Within ML-r²SCAN, a (116)-oriented surface of NiO<sub>3</sub>Zn<sub>2</sub> in P4<sub>2</sub>/mmc is found to have an ionization potential of 4.96 eV.
Within ML-r²SCAN, a (001)-oriented surface of CeGdGeMgO<sub>6</sub> in P2<sub>1</sub> is found to have an ionization potential of 3.29 eV.
Within ML-r2SCAN+rVV10, a (010)-oriented surface of CuO<sub>4</sub>SnZn in Imma is found to have an ionization potential of 5.91 eV.
A (100)-oriented surface of Br<sub>5</sub>Cs<sub>3</sub>Mn in I4/mcm was studied in ML-r²SCAN, where its ionization potential equals 5.60 eV.